Learned estimates of DFT results for real and hypothetical materials (not simulated directly).

formula  symmetry  theory  resistivity times mean free path [×10⁻¹⁶ Ω m²]
Mg2Ni3IrAs4  P-4m2, tetragonal  ML-r²SCAN  17.5
LiAu2GeS4  I222, orthorhombic  ML-r²SCAN+rVV10  32.5
La3Cu8O3  C2/m, monoclinic  ML-r²SCAN  27.3
Ni5CuTe12  Pmma  ML-r²SCAN+rVV10  23.0
LiV2CS2  P-3m1, trigonal  ML-r²SCAN  32.6
Zr2CrRu3  P6_3/mmc, hexagonal  ML-r²SCAN  17.5
NbNi  P4/nmm, tetragonal  ML-r²SCAN  9.5
B3Zn2Sb2As2  C2/m, monoclinic  ML-r²SCAN+rVV10  41.7